Predictions of a model fitted to DFT.

According to ML-r²SCAN with HSE06 band edges, a substitutional F impurity at the O site (F_O) in Pd2La2O5 in P42/m, no. 84 (remark: further charges may be stable) has a transition level above valence band (0/-1) of 2.27 eV. At the ML-HSE06 level, a substitutional In impurity at the Si site (In_Si) in BeFeSi in Fdd2, no. 43 (remark: further charges may be stable) shows a transition level above valence band (0/-1) of 0.23 eV.